These calculated values have been blurred a little, so none is exact

crystal; symmetry; case; functional; remark; result
Hf0.5Zr0.5O2 in hafnia's polar orthorhombic form, with Hf and Zr in alternate (001) planes; -; La_Zr-Ti_Hf pair; approximate HSE06; -; ε(-2/-3) above the valence band maximum 6.06 eV
ferroelectric orthorhombic HfO2; -; substitutional Mg on the Hf site directly beside one Ti atom in place of a host Hf atom; approximate HSE06; -; reaction energy gain for Mg_Hf(-2) + Ti_Hf(0) → Mg_Hf–Ti_Hf(-2) 0.41 eV
wurtzite GaN; -; Mn at a Ga site next to O in place of one N atom; approximate HSE06; -; transition level above valence band (+1/0) 1.59 eV
θ-Al2O3; C2/m; Mg on Al's site next to interstitial H; approximate HSE06; -; energy of the +1/0 transition above the valence band top 0.09 eV
monoclinic ZrO2; -; C on O's site next to Si on Zr's site; approximate HSE06; the host may rearrange around C_O(+4); defect-pair binding energy for C_O(+4) + Si_Zr(0) → C_O–Si_Zr(+4) 3.11 eV
β-Ga2O3; C2/m; Fe on Ga's site next to Li on Ga's site; approximate HSE06; -; defect-pair binding energy for Fe_Ga(0) + Li_Ga(-2) → Fe_Ga–Li_Ga(-2) 0.26 eV
quartz (SiO2); P3221; H at an interstitial site and a vacancy left by a missing Si atom on neighbouring sites; approximate HSE06; v_Si–H_i(-1) may not be converged; 0/-1 thermodynamic level below the CBM 4.12 eV
cubic Y2O3; -; zirconium replacing an yttrium atom beside hafnium in place of one yttrium atom; approximate HSE06; -; thermodynamic charge transition level (+1/0) from the valence band 5.09 eV